Neither calculated nor measured, every value below is a machine-learned model's estimate of what the named method would find. Some random noise has been added.

Based on ML-predicted DFT-HSE06, the binding energy (energy released when two neutral defects form a neutral pair) for the Cr-on-W substitution adjacent to a vacancy left by a missing W atom in monolayer WSe₂ is estimated at 0.63 eV.
If you need the binding energy (positive if they attract) (between neutral defects) for La_{W}–Cl_{S} in 2H-WS2, ML-predicted DFT-HSE06 gives 1.9 eV.
The entry for Na on Ti's site next to W on Ti's site in anatase TiO2 (I41/amd) records the ML-predicted DFT-HSE06 E_bind for neutral pair from neutral constituents (positive if bound) as about 2.5 eV.
As for a pair made of selenium replacing nitrogen and tin replacing silicon in β-silicon nitride (P63/m), the Eb (positive if bound) for neutral defects with ML-predicted DFT-HSE06 comes out at about 0.91 eV.
The binding energy E_b (neutral defects, > 0 is attractive) obtained with ML-predicted DFT-HSE06 for the Si_O-Co_i associate in rutile (titania) is about 0.5 eV.
The ML-predicted DFT-HSE06 number for the complex binding energy for neutral defects (positive means attraction) of an Au_i-Na_i pair in GaSb-I is about 0.92 eV.
Modelling H substituting for O next to Ag substituting for Zr in monoclinic O2Zr (P2_1/c) with ML-predicted DFT-HSE06, one finds that the binding energy (positive if they attract) (between neutral defects) is 2.3 eV.
